# ML estimates for possibly hypothetical materials (not simulated directly)

Task: estimate the ML-r²SCAN result for amorphous SiO2/HfO2 with a mixed-oxide dipole layer (75% Li, 25% Mg) (remark: a learned potential made the glass; this method failed a lab check; the HfO2 is largely crystalline).
Answer: V_t shift -0.750 V

Q: What does ML-r²SCAN give for amorphous SiO2/HfO2 with a mixed-oxide dipole layer (75% Sc, 25% Mo) (remark: a learned potential made the glass; this method failed a lab check; the HfO2 is largely crystalline)?
A: The V_t shift is -0.146 V.

Q: What does ML-r²SCAN give for amorphous SiO2/HfO2 with an oxide layer of 50% Dy and 50% Y, at 3.6×10¹⁴ cations/cm² (remark: a learned potential made the glass; this method failed a lab check; the HfO2 is largely crystalline)?
A: The V_t shift is -0.390 V.

Q: What does ML-r²SCAN give for amorphous SiO2/HfO2 with a mixed-oxide dipole layer (75% B, 25% Ta) (remark: a learned potential made the glass; this method failed a lab check; the HfO2 is largely crystalline)?
A: The V_t shift is -0.218 V.

Task: estimate the ML-r²SCAN result for amorphous SiO2/HfO2 with a mixed-oxide dipole layer (75% Yb, 25% Ta) (remark: a learned potential made the glass; this method failed a lab check; the HfO2 is largely crystalline).
Answer: V_t shift -0.171 V

Q: What does ML-r²SCAN give for amorphous SiO2/HfO2 with an oxide layer of 50% B and 50% La (remark: a learned potential made the glass; this method failed a lab check; the HfO2 is largely crystalline)?
A: The V_t shift is -0.466 V.

Q: What does ML-r²SCAN give for amorphous SiO2/HfO2 with a mixed-oxide dipole layer (50% Pb, 50% Zr) (remark: a learned potential made the glass; this method failed a lab check; the HfO2 is largely crystalline)?
A: The V_t shift is -0.528 V.

Q: What does ML-r²SCAN give for amorphous SiO2/HfO2 with a mixed-oxide dipole layer (50% Ta, 50% Ho) (remark: a learned potential made the glass; this method failed a lab check; the HfO2 is largely crystalline)?
A: The V_t shift is -0.149 V.

Task: estimate the ML-r²SCAN result for amorphous SiO2/HfO2 with a mixed-oxide dipole layer (75% Sc, 25% Al) (remark: a learned potential made the glass; this method failed a lab check; the HfO2 is largely crystalline).
Answer: V_t shift -0.073 V

Q: What does ML-r²SCAN give for amorphous SiO2/HfO2 with a mixed-oxide dipole layer (75% Ba, 25% Th) (remark: a learned potential made the glass; this method failed a lab check; the HfO2 is largely crystalline)?
A: The V_t shift is -1.148 V.

Q: What does ML-r²SCAN give for amorphous SiO2/HfO2 with a mixed-oxide dipole layer (75% Ta, 25% Mg) (remark: a learned potential made the glass; this method failed a lab check; the HfO2 is largely crystalline)?
A: The V_t shift is -0.155 V.

Task: estimate the ML-r²SCAN result for amorphous SiO2/HfO2 with a mixed-oxide dipole layer (75% W, 25% Mg) (remark: a learned potential made the glass; this method failed a lab check; the HfO2 is largely crystalline).
Answer: V_t shift -0.194 V

Q: What does ML-r²SCAN give for amorphous SiO2/HfO2 with a mixed-oxide dipole layer (75% Ta, 25% Mo) (remark: a learned potential made the glass; this method failed a lab check; the HfO2 is largely crystalline)?
A: The V_t shift is -0.286 V.

Q: What does ML-r²SCAN give for amorphous SiO2/HfO2 with an oxide layer of 50% Ga and 50% Tl (remark: a learned potential made the glass; this method failed a lab check; the HfO2 is largely crystalline)?
A: The V_t shift is -0.747 V.

Q: What does ML-r²SCAN give for amorphous SiO2/HfO2 with a mixed-oxide dipole layer (75% Na, 25% Pr) (remark: a learned potential made the glass; this method failed a lab check; the HfO2 is largely crystalline)?
A: The V_t shift is -1.386 V.

Task: estimate the ML-r²SCAN result for amorphous SiO2/HfO2 with a mixed-oxide dipole layer (50% Ac, 50% Mo) (remark: a learned potential made the glass; this method failed a lab check; the HfO2 is largely crystalline).
Answer: V_t shift -0.459 V